Surrogate-model predictions

Task: estimate the ML-r2SCAN+rVV10 result for cubic Cu(100) on orthorhombic GeS(001) (remark: this method failed a lab check: work of separation).
Answer: work of separation 1.41 J/m2

Task: estimate the ML-r2SCAN+rVV10 result for I4/mmm In(001) on P4/mmm TiAl(001).
Answer: work of separation 2.97 J/m2

Q: What does ML-r2SCAN+rVV10 give for Fm-3m NdSe(100) on Cmcm KCuO2(010) (remark: this method failed a lab check: work of separation)?
A: The work of separation is 1.75 J/m2.

Task: estimate the ML-r2SCAN+rVV10 result for trigonal Sb2Te(0001) on tetragonal NbGa3(001).
Answer: work of separation 1.29 J/m2

Task: estimate the ML-r2SCAN+rVV10 result for cubic SrMg(110) on tetragonal NdOCl(001) (remark: this method failed a lab check: work of separation).
Answer: work of separation 0.44 J/m2

Task: estimate the ML-r2SCAN+rVV10 result for a film of Fe(110) on IrSi(011) (remark: this method has passed no lab check, and failed one on pairs that react).
Answer: work of separation 3.58 J/m2

Q: What does ML-r2SCAN+rVV10 give for R-3 NiTiO3(10-11) on Pca21 HfO2(100)?
A: The work of separation is 1.72 J/m2.

Q: What does ML-r2SCAN+rVV10 give for cubic RuAl(111) on tetragonal RbAlF4(001) (remark: this method failed a lab check: work of separation)?
A: The work of separation is 0.28 J/m2.

Task: estimate the ML-r2SCAN+rVV10 result for tetragonal FePt(100) on cubic BaMoO3(100).
Answer: work of separation 3.31 J/m2

Task: estimate the ML-r2SCAN+rVV10 result for trigonal MgAl2C2(10-11) on tetragonal SnO2(110).
Answer: work of separation 1.73 J/m2

Task: estimate the ML-r2SCAN+rVV10 result for tetragonal Ni2B(101) on cubic BaMoO3(100).
Answer: work of separation 2.33 J/m2

Task: estimate the ML-r2SCAN+rVV10 result for cubic KF(100) on cubic AlP(110).
Answer: work of separation 0.63 J/m2